Neural-network predictions for known or invented materials (not calculations)

Within ML-r2SCAN meta-GGA, a (110) slab of HfAlSbO6 (P42nm) (from the bulk band edges) is found to have an ionization potential of 8.09 eV. A (100) slab of Y2CuSe2O14Te2 (P-1) (from the bulk band edges) was studied in ML-r2SCAN meta-GGA, where its ionization potential equals 6.83 eV. A (112) slab of SnMnO4 (Cmcm) (from the bulk band edges) was studied in ML-r2SCAN+U, where its ionization potential equals 7.54 eV. Within ML-HSE06 hybrid DFT, a (100) slab of BaLiN (P42/mmc) (from the bulk band edges) is found to have an ionization potential of 2.19 eV. Within ML-HSE06 hybrid DFT, a (100) slab of NaCl-type CuO (from the bulk band edges) is found to have an ionization potential of 5.76 eV. Within ML-r2SCAN+U, a (001) slab of trirutile CoSb2O6 (from the bulk band edges) is found to have an ionization potential of 6.43 eV. A (20-3) slab of GaBi5Si6O21 (P-1) (from the bulk band edges) was studied in ML-r2SCAN meta-GGA, where its ionization potential equals 6.99 eV. A (10-11) slab of IrTlF6 (R-3) (from the bulk band edges) was studied in ML-HSE06 hybrid DFT, where its ionization potential equals 7.72 eV. A (10-13) slab of Cd2SrAs2 (P-3m1) (from the bulk band edges) was studied in ML-r2SCAN meta-GGA, where its ionization potential equals 3.98 eV. A (20-1) slab of GeP (C2/m) (from the bulk band edges) was studied in ML-r2SCAN meta-GGA, where its ionization potential equals 4.96 eV. The (10-17) surface of Sr3Ca8La3Sb3O23 (R-3m) (from the bulk band edges) was studied in ML-HSE06 hybrid DFT, where its ionization potential equals 5.25 eV. A (111) slab of Pb6O10AgI (Pmmn) (from the bulk band edges) was studied in ML-r2SCAN+rVV10, where its ionization potential equals 5.32 eV. Within ML-HSE06 hybrid DFT, a (10-2) slab of CuCoSe2O8 (P21/c) (from the bulk band edges) is found to have an ionization potential of 9.08 eV. Within ML-HSE06 hybrid DFT, the (100) surface of Cs2AcF5 (Pnma) (from the bulk band edges) is found to have an ionization potential of 7.84 eV. A (21-31) slab of Bi3Sr6Sb3P2O22 (R-3) (from the bulk band edges) was studied in ML-HSE06 hybrid DFT, where its ionization potential equals 5.43 eV. The (100) surface of ZnGa2Se4 (I-4) (from the bulk band edges) was studied in ML-HSE06 hybrid DFT, where its ionization potential equals 7.07 eV. Within ML-HSE06 hybrid DFT, a (10-10) slab of In2Sc3N5 (R-3m) (from the bulk band edges) is found to have an ionization potential of 4.68 eV. The (031) surface of Mg3Al4Bi8S21 (Fdd2) (from the bulk band edges) was studied in ML-r2SCAN meta-GGA, where its ionization potential equals 6.11 eV. A (122) slab of Ge3SiO8 (Pmmm) (from the bulk band edges) was studied in ML-HSE06 hybrid DFT, where its ionization potential equals 9.34 eV. A (10-12) slab of ZnSrO2 (P3121) (from the bulk band edges) was studied in ML-HSE06 hybrid DFT, where its ionization potential equals 6.06 eV. Within ML-HSE06 hybrid DFT, the (100) surface of CdNi2V2O8 (I41cd) (from the bulk band edges) is found to have an ionization potential of 8.20 eV. A (110) slab of AuBiGa2Cr2S8 (P-4) (from the bulk band edges) was studied in ML-r2SCAN+rVV10, where its ionization potential equals 5.44 eV. Within ML-r2SCAN meta-GGA, a (101) slab of NiP2TeO8 (P21/m) (from the bulk band edges) is found to have an ionization potential of 7.99 eV. A (100) slab of ZnAgSbS4 (Pna21) (from the bulk band edges) was studied in ML-r2SCAN meta-GGA, where its ionization potential equals 6.29 eV. Within ML-r2SCAN meta-GGA, a (010) slab of TiBaSiO5 (C2/c) (from the bulk band edges) is found to have an ionization potential of 6.65 eV. A (11-20) slab of GaNa2BS2O2 (P-3m1) (from the bulk band edges) was studied in ML-HSE06 hybrid DFT, where its ionization potential equals 5.51 eV. Within ML-r2SCAN+U, a (1-10) slab of Ba6Ga10Al2O25 (P1) (from the bulk band edges) is found to have an ionization potential of 5.90 eV. A (110) slab of C15H14N2 (Fdd2) (from the bulk band edges) was studied in ML-r2SCAN meta-GGA, where its ionization potential equals 5.40 eV. Within ML-HSE06 hybrid DFT, a (011) slab of SnAu2SrS4 (C2221) (from the bulk band edges) is found to have an ionization potential of 5.87 eV. Within ML-HSE06 hybrid DFT, a (100) slab of AlHg2AgS4 (I-42m) (from the bulk band edges) is found to have an ionization potential of 6.74 eV. A (100) slab of ZrBa2I3N7 (Cmm2) (from the bulk band edges) was studied in ML-r2SCAN+rVV10, where its ionization potential equals 5.47 eV. A (010) slab of Ni3Ta2Te8 (Pbam) (from the bulk band edges) was studied in ML-HSE06 hybrid DFT, where its ionization potential equals 5.07 eV.